amorphous Si66Sr19Mg15 oxide by ML-HSE (remark: a learned potential made the glass) -> predicted band gap including tail states 5.47 eV
LaY3Sb2As3 (space group P1) by ML-r2SCAN+rVV10 -> B_0 71 GPa
Al2B5RhW2 (space group Imm2, No. 44) by ML-r²SCAN -> B_0 260 GPa
Hf (space group Fm-3m), dilute Nb solute by ML-r²SCAN -> heat of solution ΔH_sol from the pure element 0.52 eV
Bi2TeS5 (space group Iba2) by ML-r2SCAN+rVV10 -> hole effective mass m_h* 0.81 mₑ
amorphous Si0.83Ti0.17OxNy (N/(N+O) = 0.43) by ML-r2SCAN+rVV10 (remark: a learned potential made the glass) -> Young's modulus 139 GPa
ordered Zn2Sn0.75Ge0.25Te0.75S0.25P2 (space group P-1, No. 2), missing P atom by ML-r2SCAN+rVV10 with HSE06 band edges (remark: further charges may be stable) -> (1+/0) donor level above the valence band 0.50 eV
Ag (001)/B-terminated TiB2 (0001) interface by ML-r2SCAN+rVV10 (remark: this method failed a lab check) -> ideal work of separation 2.81 J/m2
cubic SrN2O6 (100)/orthorhombic TlAgTe (100) heterointerface, lattice match 2 by ML-r2SCAN+rVV10 with HSE06 band edges -> barrier height for holes going from SrN2O6 to TlAgTe -4.95 eV
AsLi3Se4 (space group Pnma, No. 62), (0 1 0) surface plane by ML-r²SCAN -> ionization potential (IP) 5.82 eV
amorphous Si0.56B0.44OxNy (N/(N+O) = 0.64) by ML-r2SCAN with HSE06's shift (remark: a learned potential made the glass; this method failed a lab check) -> predicted Tauc gap energy E_T 4.68 eV
Ni8Cu3TiGa2Ge5 (space group P1) by ML-r²SCAN -> B_0 165 GPa
ordered BeCd2GeS1.5Se2.5 (space group P3m1, No. 156) by ML-r²SCAN -> r2SCAN high-frequency relative permittivity 8.5
Ag8BaIn5La3 (space group P4/mmm, No. 123) by ML-r²SCAN -> ħω_p 3.87 eV
CdIn4P4S (space group Imm2, No. 44) by ML-HSE -> predicted energy gap 1.46 eV
Ge3Mg2O8 (space group R3m, No. 160) by ML-r²SCAN -> ΔH_f -2.18 eV/atom